Machine-learning estimates.

| formula | symmetry | method | remark | result |
|---|---|---|---|---|
| Au₁₂Cu₈Mg₃Ti | #47 | ML-r²SCAN | - | plasma frequency 5.10 eV |
| Si₂N₂O(110)/Si₂N₂O(100) heterojunction, coincidence cell 3 | - | ML-r²SCAN+rVV10 with HSE06 band edges | - | valence offset (film less substrate) 0.04 eV |
| two-layer HfOTe | - | ML-r²SCAN+rVV10 | this method failed a lab check | work of separation 0.321 J/m² |
| Fe₂IrNi₅Pd₃ | #12 | ML-HSE | - | predicted band gap 0.00 eV |